| crystal | space group | case | functional | defect formation energy [eV] |
|---|---|---|---|---|
| SrCdSiSe4 | Ama2 | neutral Se vacancy, Se-rich | ML-HSE06+D3 | 2.5 |
| Y₂ZrAg₂ | P4/mbm, #127 | neutral vacancy on the Ag sublattice (V_{Ag}), at the Ag-rich extreme | ML-DFT (r2SCAN) | 1.2 |
| Pr₃Pt₃Sb₄ | I4̄3d, #220 | neutral vacancy on the Pt sublattice (V_{Pt}), at the Pt-rich extreme | ML-DFT (r2SCAN) | 1.4 |
| Mn2NiSn3 | Cmmm | neutral Ni vacancy, Ni-rich | ML-DFT (r2SCAN) | 1.0 |
| trimagnesium diphosphide (Mg₃P₂) | R3̄c, #167 | neutral vacancy on the P sublattice (V_{P}), at the P-rich extreme | ML-DFT (r2SCAN) | 3.8 |
| In₂GaAlP₄ | P222₁, #17 | neutral vacancy on the Ga sublattice (V_{Ga}), at the Ga-rich extreme | ML-DFT (r2SCAN) | 4.8 |
| Sr₁₈In₄Ge₃Sb₆N₇ | Pmn2₁, #31 | neutral vacancy on the N sublattice (V_{N}), at the N-rich extreme | ML-DFT (r2SCAN) | 0.8 |
| Mg₂SeS | I4̄2d, #122 | neutral vacancy on the Se sublattice (V_{Se}), at the Se-rich extreme | ML-r²SCAN+rVV10 | 4.7 |
| Cs₂GeCl₅F | I4mm, #107 | neutral vacancy on the Cs sublattice (V_{Cs}), at the Cs-rich extreme | ML-DFT (r2SCAN) | 6.1 |
| Ta5N3 | Cm | neutral Ta vacancy, Ta-rich | ML-DFT (r2SCAN) | 2.2 |
| Y₅AgSe₈ | C2/m, #12 | neutral vacancy on the Y sublattice (V_{Y}), at the Y-rich extreme | ML-DFT (r2SCAN) | 7.2 |
| Ac2HfMn6V2O19 | P-1 | neutral O vacancy, O-rich | ML-DFT (r2SCAN) | 3.1 |
| LuNiGeN | P4/nmm, #129 | neutral vacancy on the N sublattice (V_{N}), at the N-rich extreme | ML-DFT (r2SCAN) | 2.5 |
| ZnAlSe₂ | I4̄2d, #122 | neutral vacancy on the Al sublattice (V_{Al}), at the Al-rich extreme | ML-DFT (r2SCAN) | 0.5 |
| Na₃CuTe₂ | Ibam, #72 | neutral vacancy on the Te sublattice (V_{Te}), at the Te-rich extreme | ML-r²SCAN+rVV10 | 3.4 |
| BeCN2 | Pbcm | neutral N vacancy, N-rich | ML-DFT (r2SCAN) | 3.3 |
| CuMg₂GaSe₄ | I4̄2m, #121 | neutral vacancy on the Se sublattice (V_{Se}), at the Se-rich extreme | ML-r²SCAN+rVV10 | 3.5 |
| Sr₃Sc(BO₃)₃ | R3̄, #148 | neutral vacancy on the O sublattice (V_{O}), at the O-rich extreme | ML-DFT (r2SCAN) | 6.5 |
| YGa₂Fe₂Sn | Pnma, #62 | neutral vacancy on the Y sublattice (V_{Y}), at the Y-rich extreme | ML-DFT (r2SCAN) | 3.0 |
| MnFeIn₂O₆ | P2₁/c, #14 | neutral vacancy on the O sublattice (V_{O}), at the O-rich extreme | ML-DFT (r2SCAN) | 3.6 |
| Mn₂PdAl | Imm2, #44 | neutral vacancy on the Pd sublattice (V_{Pd}), at the Pd-rich extreme | ML-DFT (r2SCAN) | 2.1 |
| Zr₅Pb₃Se | P6₃/mcm, #193 | neutral vacancy on the Zr sublattice (V_{Zr}), at the Zr-rich extreme | ML-r²SCAN+rVV10 | 1.5 |
| Cr₄SnC₂ | Cmcm, #63 | neutral vacancy on the C sublattice (V_{C}), at the C-rich extreme | ML-DFT (r2SCAN) | 1.1 |
| BaY₂PtS₅ | I4/mcm, #140 | neutral vacancy on the Pt sublattice (V_{Pt}), at the Pt-rich extreme | ML-DFT (r2SCAN) | 1.3 |
| FeSi₆P₄ | P1, #1 | neutral vacancy on the Si sublattice (V_{Si}), at the Si-rich extreme | ML-DFT (r2SCAN) | 2.4 |
| AuGe2BO6 | P1 | neutral O vacancy, O-rich | ML-DFT (r2SCAN) | 2.8 |
| NiPt9Ga2 | P4/mmm | neutral Pt vacancy, Pt-rich | ML-DFT (r2SCAN) | 0.8 |
| Al₄Ge₃ | I4̄m2, #119 | neutral vacancy on the Ge sublattice (V_{Ge}), at the Ge-rich extreme | ML-DFT (r2SCAN) | 2.3 |
| SbLiS₂ | P2₁/c, #14 | neutral vacancy on the S sublattice (V_{S}), at the S-rich extreme | ML-DFT (r2SCAN) | 1.5 |
| Ag2SrGeSe4 | I-4 | neutral Ag vacancy, Ag-rich | ML-r²SCAN+rVV10 | 0.1 |
| ScCoSb | F4̄3m, #216 | neutral vacancy on the Sc sublattice (V_{Sc}), at the Sc-rich extreme | ML-DFT (r2SCAN) | 2.7 |
| ScInN₂ | R3̄m, #166 | neutral vacancy on the N sublattice (V_{N}), at the N-rich extreme | ML-DFT (r2SCAN) | 2.5 |